ML-r2SCAN+U and HSE06 predicts that Co(VO)2(PO4)2 (space group P21/c) has an ε$_0$ − ε$_∞$ of 5.3.